ML estimates for known or invented materials (not first-principles results):

an ML model of a learned potential gives amorphous Mg49Ti45Ge6 oxide a density of 3.9 g/cm³. an ML model of a learned potential gives non-crystalline GeSiSe (atomic ratio Ge:Si:Se = 30:11:59) a density of 3.9 g/cm³. an ML model of a learned potential predicts that non-crystalline GeSiSe (atomic ratio Ge:Si:Se = 16:9:75) has a density of 3.7 g/cm³. an ML model of a learned potential predicts that non-crystalline GaGeSeS (atomic ratio Ga:Ge:Se:S = 6:48:21:25) has a density of 4.2 g/cm³. an ML model of a learned potential gives amorphous Si58Ta23Sc19 oxide a density of 3.6 g/cm³. an ML model of a learned potential predicts that non-crystalline Si21.4Mg9.4Al3.4La3.4O62.4 has a density of 2.9 g/cm³. an ML model of a learned potential gives non-crystalline GaGeAs (atomic ratio Ga:Ge:As = 12:8:80) a density of 4.7 g/cm³. an ML model of a learned potential predicts that non-crystalline CdGaSiTeSe (atomic ratio Cd:Ga:Si:Te:Se = 39:8:8:20:25) has a density of 4.7 g/cm³. an ML model of a learned potential gives amorphous Si19Ge28Ga15S29Te9 a density of 3.8 g/cm³. an ML model of a learned potential predicts that non-crystalline SbSe (atomic ratio Sb:Se = 43:57) has a density of 5.2 g/cm³. an ML model of a learned potential predicts that non-crystalline GaGeAsTeSe (atomic ratio Ga:Ge:As:Te:Se = 5:44:7:9:35) has a density of 4.8 g/cm³. an ML model of a learned potential predicts that non-crystalline GeAsTe (atomic ratio Ge:As:Te = 15:6:79) has a density of 5.4 g/cm³. an ML model of a learned potential gives non-crystalline Mg18.8Al9.2Ta6.4Si5.6O59.9 a density of 4.1 g/cm³. an ML model of a learned potential gives amorphous As29Sb25Ga13Se33 a density of 5.2 g/cm³. an ML model of a learned potential gives non-crystalline GaGeSiS (atomic ratio Ga:Ge:Si:S = 34:11:11:44) a density of 3.4 g/cm³. an ML model of a learned potential predicts that amorphous As71Ce12Al9Mg8 oxide has a density of 3.6 g/cm³. an ML model of a learned potential gives non-crystalline GaGeAsSbS (atomic ratio Ga:Ge:As:Sb:S = 8:15:27:10:40) a density of 3.9 g/cm³. an ML model of a learned potential predicts that amorphous As23Ge7Te22Se48 has a density of 4.5 g/cm³. an ML model of a learned potential gives non-crystalline GeSbSe (atomic ratio Ge:Sb:Se = 9:24:67) a density of 4.8 g/cm³. an ML model of a learned potential gives amorphous Sr62Si32Ti6 oxide a density of 3.9 g/cm³. an ML model of a learned potential predicts that non-crystalline Si20Ta10.5Sc1.3O68.2 has a density of 3.8 g/cm³. an ML model of a learned potential predicts that non-crystalline Ti15.5Al13.1Si5.3Ta1.4O64.7 has a density of 3.6 g/cm³. an ML model of a learned potential gives non-crystalline Al–Si–O–N (23.2 at.% Al, 17.5 at.% Si, 37.9 at.% O and 21.3 at.% N) a density of 2.8 g/cm³. an ML model of a learned potential predicts that non-crystalline Ge–Ti–O–N (28.5 at.% Ge, 6.3 at.% Ti, 56.8 at.% O and 8.5 at.% N) has a density of 3.6 g/cm³.